Estimates for ideal, clean interfaces

ML-estimated r²SCAN+rVV10 gives zinc metastannate (11-20) (R3c) covered by rhenium(10-11) (P63/mmc) (remark: this method failed a lab check: work of separation) a work of separation of 3.1 J/m².

ML-estimated r²SCAN+rVV10 predicts that indium nitride (11-20) (P63mc) covered by palladium diarsenide (100) (Pa-3) (remark: this method failed a lab check: work of separation) has a work of separation of 2.34 J/m².

ML-estimated r²SCAN+rVV10 gives sodium chloride (100) (Fm-3m) covered by TiGa3(101) (I4/mmm) (remark: this method failed a lab check: work of separation) a work of separation of 0.34 J/m².

ML-estimated r²SCAN+rVV10 gives the CuZn(110)/scheelite-type calcium molybdate (112) interface (remark: this method failed a lab check: a work of adhesion's change between two substrates) a work of separation of 0.52 J/m².

ML-estimated r²SCAN+rVV10 gives LaCd(111) (Pm-3m) covered by Mo3Ge(110) (Pm-3n) a work of separation of 3.1 J/m².

ML-estimated r²SCAN+rVV10 predicts that P213 RuSi(100) on P42/mnm Bi2MgO6(100) has a work of separation of 3.97 J/m².

ML-estimated r²SCAN+rVV10 gives lanthanum oxybromide (001) (P4/nmm) covered by lead sesquioxide (10-1) (P21/c) a work of separation of 0.28 J/m².

ML-estimated r²SCAN+rVV10 predicts that magnesium oxide (100) (Fm-3m) covered by TmAu(110) (Pm-3m) (remark: this method failed a lab check: work of separation) has a work of separation of 0.9 J/m².

ML-estimated r²SCAN+rVV10 predicts that antimony telluride (0001) (R-3m) covered by yttrium oxyfluoride (01-12) (R-3m) has a work of separation of 0.29 J/m².

ML-estimated r²SCAN+rVV10 gives Ag2SiS3(001) (P21/c) covered by HoRh(110) (Pm-3m) (remark: this method failed a lab check: work of separation) a work of separation of 1.86 J/m².

ML-estimated r²SCAN+rVV10 predicts that indium tantalate (110) (P2/c) covered by titanium diboride (0001) (P6/mmm) (remark: this method failed a lab check: work of separation) has a work of separation of 3.43 J/m².

ML-estimated r²SCAN+rVV10 predicts that lead sulfide (110) (Fm-3m) covered by indium niobate (110) (P2/c) has a work of separation of 0.71 J/m².